Estimates, from a fitted model

ML-estimated Debye temperature θ_D [K]:
Sr2CuTe0.95W0.05O6: 390
BaSn4: 179
Tb4CdGe: 225
Bi2HgSe4 (bismuth mercury selenide): 149
Mn6Mo6N (manganese molybdenum nitride): 420
CsC0.85Ti0.15SN: 151
BaSnP: 219
Y0.36Eu0.64Pd3S4 (yttrium europium palladium sulfide): 259